Predictions of a model fitted to DFT (not simulated directly):

With ML-DD-RSH-CAM with spin-orbit coupling, we obtain for magnesium metasilicate (MgSiO<sub>3</sub>) (R-3) an estimated electronic band gap of 10.4 eV.
Calculations on cadmium metavanadate (CdV<sub>2</sub>O<sub>6</sub>) (C2/c) with ML-r2SCAN yield a high-frequency dielectric constant ε<sub>∞</sub> of 3.9.
Calculations on ZrGa2 on AlN(000-1) with ML-r2SCAN with HSE06 band edges (remark: this method failed a lab check) yield an n-type SBH of 2.4 eV.
With ML-r2SCAN+rVV10, we obtain for Ba<sub>2</sub>PdGeO<sub>6</sub> (Fm-3m) an estimated electronic band gap of 0.0 eV.
With ML-r2SCAN with HSE06's shift, we obtain for amorphous Sb50As17Te33 (remark: a learned potential made the glass; this method failed a lab check) an estimated E<sub>g</sub> (Tauc) of 0.4 eV.
With ML-r2SCAN+rVV10, we obtain for the (1 0 1) facet of Na(H<sub>3</sub>SbO<sub>4</sub>)(HSO<sub>4</sub>) (P2<sub>1</sub>) (from the bulk band edges) an ionization energy of 7.9 eV.
With ML-r2SCAN+rVV10, we obtain for Co<sub>2</sub>Se<sub>2</sub>ICl (Pmm2) a formation energy per atom of -0.4 eV/atom.
With ML-r2SCAN+U, we obtain for Cs<sub>8</sub>Li<sub>4</sub>Ni<sub>3</sub>Mo<sub>3</sub>O<sub>16</sub> (P-1) a bulk modulus B of 34 GPa.
Calculations on LiC<sub>6</sub>(10-11) (R-3m) with ML-r2SCAN yield a surface formation energy of 1.6 J/m^2.
Calculations on HoBiSe2O (P1) with ML-r2SCAN (remark: 4f levels left out) yield an estimated electronic band gap of 1.2 eV.
Calculations on melt-quenched amorphous Ga<sub>35</sub>Se<sub>54</sub>Te<sub>11</sub> with ML-r2SCAN+rVV10 (remark: a learned potential made the glass) yield a formation energy E<sub>f</sub> of -0.5 eV/atom.
Calculations on the (0 0 1) facet of sodium fluoride (NaF) (Pbcm) with ML-r2SCAN+rVV10 yield a surface formation energy of 0.6 J/m^2.